| crystal | method | valence offset (film less substrate) [eV] |
|---|---|---|
| Cu3TaSe4(100)/BaSnF6(10-10) interface | ML-r²SCAN+rVV10 with HSE06 band edges | 5.98 |
| Cu2ZnSnSe4(100)/CdSnP2(110) interface | ML-r²SCAN+rVV10 with HSE06 band edges | 0.31 |
| Sn2S3(001)/Cu2SiS3(010) interface | ML-r²SCAN+rVV10 with HSE06 band edges | -0.06 |
| BaSnF6(01-12)/cubic LaAlO3(110) interface | ML-r²SCAN+rVV10 with HSE06 band edges | -3.72 |
| Co3O4(111)/BaAl2O4(0001) interface | ML-r²SCAN+rVV10 with HSE06 band edges | 1.01 |
| Zn2V2O7(110)/Cu2ZnGeSe4(101) interface | ML-r²SCAN+rVV10 with HSE06 band edges | -2.71 |
| ZnSnSb2(110)/AgGaS2(101) interface | ML-r²SCAN+rVV10 with HSE06 band edges | 1.34 |
| Ca2Si(100)/CaB2O4(101) interface | ML-r²SCAN+rVV10 with HSE06 band edges | 5.64 |
| Ca3PN(110)/BP(110) interface | ML-r²SCAN+rVV10 with HSE06 band edges | 1.19 |
| Fm-3m NaCl(110) on F-43m TiNiSn(110), fit 2 | ML-r²SCAN+rVV10 with HSE06 band edges | -4.92 |
| P-3m1 La2O3(0001) on F-43m GaSb(100) | ML-r²SCAN+rVV10 with HSE06 band edges | -3.46 |
| BaSe3(100)/InI(001) interface | ML-r²SCAN+rVV10 with HSE06 band edges | -0.86 |